Sc3AuPd2Mg3 (P-62m)
functional: ML-DFT (r2SCAN)
633 nm reflectance: 65 %

WBaK2F8 (I-4m2)
functional: ML-DFT (r2SCAN)
effective hole mass parallel to the ab plane: 18 m0

Bi6PTe3S2 (P6_3/mmc)
functional: ML-r2SCAN+rVV10
volume-normalized absorption cross section of a small nanosphere in water (400–700 nm): 8.0 μm²/μm³

FeCoRhGa (Cm)
functional: ML-DFT (r2SCAN)
ε″(633 nm): 27